Machine-learning estimates for real and hypothetical materials (not simulated directly)

1. CaMnF4 (P2_1/c, #14): ML-r²SCAN cohesive energy per atom 5.02 eV per atom
2. Zn2TeF8 (C2/m, #12): ML-r²SCAN + spin-orbit coupling CB spin splitting 0.0 meV